| compound | symmetry | case | functional | remark | result |
|---|---|---|---|---|---|
| TaS2 on 4H-SiC(000-1) | - | - | ML-r2SCAN with HSE06 band edges | this method failed a lab check | Schottky barrier Φn 1.4 eV |
| Si/Zn0.1875Cd0.8125S on Si0.21875Ge0.78125(110) | - | - | ML-HSE06 with spin–orbit coupling | this method failed a lab check | conduction-band edge of the second layer above that of the first layer -0.2 eV |
| BaLaAlSe4 | P21/m | at 300 K | ML-r2SCAN+rVV10 | - | lattice thermal conductivity without isotope scattering 0.7 W/mK |
| bilayer CrAsS4 | - | - | ML-r2SCAN+rVV10 | this method failed a lab check | work of separation 0.26 J m-2 |
| ordered In0.5Al0.5P | #24 | phosphorus vacancy defect (VP) | ML-DD-RSH-CAM | further charges may be stable | trap level Et − Ev (+/0) 1.5 eV |
| Y6Sn2TePb9S6 | R3m | - | ML-DFT-HSE06 | - | estimated band-gap energy 0.0 eV |
| Sc4NiIn12 | #229 | - | ML-DFT-r2SCAN | - | modulus of rigidity (G) 32 GPa |
| ordered In0.5Ga0.5Sb | #6 | - | ML-r2SCANh | - | E_form -0.2 eV/atom |